Rough figures, taken from calculations and perturbed at random

approximate HSE06 predicts that Ga at a site normally held by Si immediately neighbouring the H_i defect in 4H-SiC has a binding energy for all-neutral constituents of 3.74 eV.
approximate HSE06 predicts that one Al atom in place of a host Hf atom as a nearest neighbour of substitutional Al on the Hf site in polar orthorhombic HfO2 (remark: the host may rearrange around Al_Hf–Al_Hf(0)) has a fixed-charge binding energy (q = 0) of 1.98 eV.
approximate HSE06 gives Ge on Al's site next to interstitial H in α-Al2O3 a -1/-2 ionization level above the VBM of 6.62 eV.
approximate HSE06 predicts that the first-neighbour pair formed by a single Al atom replacing Ga and one F atom in an interstitial position in wurtzite GaN (remark: Al_Ga–F_i can rearrange into a lower defect; F_i can rearrange into a lower defect) has a binding energy, neutral complex from neutral partners of 0.64 eV.
approximate HSE06 predicts that C occupying one O site as a nearest neighbour of F substituting for O in Hf0.5Zr0.5O2 in hafnia's polar orthorhombic form, with Hf and Zr in alternate (001) planes has a binding energy (positive if they attract) (C_O(-2) + F_O(+1) → C_O–F_O(-1)) of 0.6 eV.
approximate HSE06 predicts that a C_i interstitial next to a F_i interstitial in silicon has an association energy for C_i(0) + F_i(-1) → C_i–F_i(-1) of 2.11 eV.
approximate HSE06 gives a complex of an aluminum atom occupying a silicon site and interstitial fluorine in quartz (SiO2) (P3221) (remark: Al_Si–F_i(0) can rearrange into a lower defect; Al_Si–F_i can rearrange into a lower defect; F_i can rearrange into a lower defect) a charge-conserving binding energy for Al_Si(0) + F_i(0) → Al_Si–F_i(0) of 1.59 eV.